Estimates from a network trained on simulations:

ThRh3 (space group P63/mmc) by ML-PBEsol with spin–orbit coupling → electron-phonon resistivity at 300 K 38.2 μΩ·cm
Zr6TiGe2Sb3P (space group P-3m1) by ML-r²SCAN → electron-phonon resistivity at 300 K 45.1 μΩ·cm
trigonal Ti8C3N2O3 (space group P-3m1) by ML-r²SCAN → electron-phonon resistivity at 300 K 51 μΩ·cm
tetragonal FePt5As (space group P4/mmm) by ML-r²SCAN → electron-phonon resistivity at 300 K 30.9 μΩ·cm
orthorhombic TbPbB (space group Cmcm) by ML-r²SCAN → electron-phonon resistivity at 300 K 22.0 μΩ·cm
Ca2Zn3Ga5 (space group Ibam) by ML-PBEsol with spin–orbit coupling → electron-phonon resistivity at 300 K 16.6 μΩ·cm
orthorhombic Ca4TlNi7 (space group Cmc2_1) by ML-r²SCAN → electron-phonon resistivity at 300 K 40.8 μΩ·cm
Fe2P-type Co2P by ML-r²SCAN → electron-phonon resistivity at 300 K 77 μΩ·cm
Pd2CuAu4 (space group P21/m) by ML-r²SCAN → electron-phonon resistivity at 300 K 4.7 μΩ·cm
orthorhombic Nb3AsO (space group Cmcm) by ML-GGA-PBEsol → electron-phonon resistivity at 300 K 67 μΩ·cm
tetragonal Fe5Ni4 (space group I4/mmm) by ML-GGA-PBEsol → electron-phonon resistivity at 300 K 3.47 μΩ·cm
hexagonal LaTiSi3 (space group P6_3/mmc) by ML-r²SCAN → electron-phonon resistivity at 300 K 35.1 μΩ·cm